At the ML-DFT (r2SCAN) level, zircon-type YVO₄ shows a log-log slope of magnetic moment versus volume of 0.3.

According to ML-DFT (r2SCAN), Tb(HSiO₂)₃ (R3m) has a F_vib(50 K) of 128 meV per atom.

According to ML-r2SCAN shifted to the HSE06 gap, Ba₃Y₂MoO₉ (P3̄m1) has a photovoltaic efficiency limit of a 0.5 μm film from direct optical transitions of 1 %.

According to ML-DFT (r2SCAN), K₂HfSe₃ (C2/m) has an estimated volume deformation potential of the minimum direct band gap of 1.1 eV.

According to ML-hybrid DFT (HSE06), Gd4Hf3O12 (P-1) has an electronic polarisability of 31 Å³ per formula unit.

According to ML-HSE06 + spin-orbit coupling, the AlₓGa₁₋ₓAs (x = 0.125)–In₀.₂₅Al₀.₂₅Ga₀.₅As heterointerface, pseudomorphic on GaAs(001) has an estimated bandgap of In₀.₂₅Al₀.₂₅Ga₀.₅As of 1.4 eV.

At the ML-r2SCAN+rVV10 level, Fr2SCl6 (Fm-3m) shows a hole DOS mass m_dh of 12 m0.

At the ML-DFT (r2SCAN) level, GaNbC₂ (R3̄m) shows a second-order elastic constant C13 of 109 GPa.

According to ML-r2SCAN + spin-orbit coupling, KNa(OH)₂ (I4/mcm) has a spin-splitting strength α in the conduction band of 0.000 eV Å.

According to ML-DFT (r2SCAN), TlNaPu₂S₄ (Cmcm) has a maximum local spin magnetic moment μ_spin within a sphere of 4.8 μB.

According to ML-DFT (r2SCAN), VC₂ (P4₂/mnm) has a ρλ along the worst axis of 14 ×10⁻¹⁶ Ω m².

According to ML-DFT (r2SCAN), Zn₃Co₂Al₃ (P6̄2m) has a modulus of elasticity in tension of 173 GPa.

At the ML-DFT (r2SCAN) level, Th3RhPt2Ga3 (P-62m) shows a formation enthalpy with spin-orbit coupling of -1.1 eV per atom.

At the ML-DFT (r2SCAN) level, Zn₇InAs₂Sb₂ (I4/mmm) shows an absorption cross section per particle volume (C_abs/V) for a small sphere immersed in water, 700 to 1350 nm of 3.5 μm²/μm³.

According to ML-DFT (r2SCAN), BaNi₂InSn (Imm2) has a highest plasma frequency ω_p in any direction of 4.5 eV.

According to ML-DFT (r2SCAN), Ba₆Ga₃Ag₆Au₂ (Pmc2₁) has an absorption cross section per particle volume (C_abs/V) for a small sphere immersed in water, 400 to 700 nm of 30 μm²/μm³.

According to ML-r2SCAN+rVV10, Y₆Sn₂SBi₃ (C2/m) has an average speed of sound of 2.5 km s⁻¹.

At the ML-r2SCAN+rVV10 shifted to the HSE06 gap level, C₄H₇OGa (P1̄) shows a photovoltaic efficiency limit of a 0.5 μm film from direct optical transitions of 0 %.

At the ML-DFT (r2SCAN) level, Zn6Ru (R-3) shows an ε″ (interband, 1.5 eV) of 25.

At the ML-DFT (r2SCAN) level, SrCaSb₄O₁₂ (P2₁) shows a F_vib(200 K) of 60 meV per atom.

According to ML-DFT (r2SCAN), MnNiMo (I4mm) has an unscreened plasma energy of the conduction electrons of 3.7 eV.

At the ML-DFT (r2SCAN) level, Y3AuPd2In3 (P-62m) shows a reflectance at 633 nm of 55 %.

According to ML-DFT (r2SCAN), Mg₄Ni₂Pd₉Rh₉ (Cmm2) has a magnetic energy difference ΔE = E_other − E_FM (lowest-energy other order) of 0 meV per magnetic atom.

According to ML-DFT (r2SCAN), Ga₂AlCrSe₆ (C2/c) has a maximum longitudinal phonon frequency at the Gamma point of 329 1/cm.

According to ML-r2SCAN+U, Cu₂BaFe(CO₃)₄ (P1̄) (calculated at 300 K) has a frequency ω at which the normalized cumulative κ_L reaches 50% of 57 1/cm.

At the ML-DFT (r2SCAN) level, HfZr₈Ti₇Ge₈O₄₈ (P3̄1c) (calculated at 300 K) shows a frequency ω at which the normalized cumulative κ_L reaches 90% of 221 1/cm.

According to ML-DFT (r2SCAN), NbTaTe₂ (P6̄m2) has a V/N of 23 Å³ per atom.

At the ML-DFT (r2SCAN) level, Mn₂GeC (P6₃/mmc) shows an optical dielectric constant (real part, 633 nm) of 7.

According to ML-DFT (r2SCAN), SrCaIn₆Pt₄ (Cmcm) has an electronic DOS at the Fermi energy of 0.43 per eV per atom.

According to ML-DFT (r2SCAN), La₃Pr₆Cu₂Sn₄Ru₂Rh₄ (P1) has a light transmittance τ_v of a 10 nm layer of 23 %.

According to ML-DFT (r2SCAN), ScZn₁₁Ga₃Cu₃Au₆ (P3̄m1) has a DOS at E_F with SOC of 0.27 per eV per atom.

At the ML-DFT (r2SCAN) level, FSnS (Pca2₁) shows a maximum piezoelectric strain constant in shear of 28 pC/N.